Estimated by a model fitted to DFT

compound; space group; system; method; remark; result
orthorhombic Si2N2O; -; Ta substituting for Si adjacent to a single P atom replacing O; surrogate HSE06; -; binding energy (positive if they attract) (P_O(0) + Ta_Si(+1) → P_O–Ta_Si(+1)) 0.49 eV
HfZrO4; Pc; Ga_Hf substitution next to Zn substituting for Zr, an ordered alloy; ML-HSE06; shallow levels aren't counted; energy of the 0/-1 transition above the valence band top 1.07 eV
wurtzite AlN; -; nearest-neighbor pair of interstitial Co and a V_N vacancy; ML-predicted HSE06; -; binding energy (positive if they attract) (between neutral defects) 2.62 eV
4H-SiC; -; complex of a nitrogen atom occupying a carbon site and a Be_i interstitial; ML-estimated HSE06; -; binding energy associated with N_C(+1) + Be_i(+2) → N_C–Be_i(+3) -1.11 eV
fluorite CaF2; -; As_F-Cr_i complex; ML-predicted HSE06; -; complex binding energy for total charge +2 1.75 eV
SiGe, ordered as zinc blende (the real alloy is random); -; Bi on Ge's site next to interstitial Li; estimated HSE06; -; energy lowering upon pairing, Bi_Ge(+1) + Li_i(+1) + 2 e⁻ → Bi_Ge–Li_i(0) 0.16 eV
alpha-quartz GeO2; -; extra H atom between lattice sites as a nearest neighbour of one Mg atom in place of a host Ge atom; estimated HSE06; shallow levels aren't counted; location of ε(+1/0) above the valence band edge 1.85 eV
MgO; Fm-3m; nearest-neighbor pair of an O interstitial and an extra, interstitial C atom; surrogate HSE06; -; energy lowering upon pairing, C_i(+2) + O_i(0) → C_i–O_i(+2) 1.33 eV